Within ML-r2SCAN+rVV10, amorphous Si0.65Ga0.32Nb0.03O1.86 (remark: a learned potential made the glass) is found to have an elastic modulus (E) of 63 GPa.

amorphous Ti46La45Ba9 oxide was studied in ML-r2SCAN+rVV10 (remark: a learned potential made the glass), where its elastic modulus (E) equals 85 GPa.

Within ML-r2SCAN+rVV10, amorphous B0.56P0.28W0.16O2.02 (remark: a learned potential made the glass) is found to have an elastic modulus (E) of 40 GPa.

Within ML-r2SCAN+rVV10, amorphous Ni83H8O4Ga5 at 2.341 g/cm³ (remark: a learned potential made the glass) is found to have an elastic modulus (E) of 144 GPa.